Estimated by a model fitted to DFT

Fm-3m AcH2(111) on I4/mmm Pt2Si(112)
functional: estimated r2SCAN+rVV10
work of separation: 2.45 J/m²

ZrSiSe(001)/Pt3Ge(112)
functional: estimated r2SCAN+rVV10
work of separation: 1.12 J/m²